Learned estimates of DFT results for materials that may not exist.

## Zr6InB2 (space group P-62m)
ML-DFT-r2SCAN results
rms Fermi velocity: 2.76 ×10⁵ m/s

## Be2PtBa (space group Cmcm, No. 63)
ML-DFT-r2SCAN results
daylight through a 10 nm film: 42.4 %